Estimated by a model fitted to DFT

ML-estimated HSE06 predicts that interstitial Fe with one Ag atom in place of a host Hf atom as its nearest neighbour in monoclinic HfO2 (P21/c) has a neutral complex dissociation energy of 6.28 eV.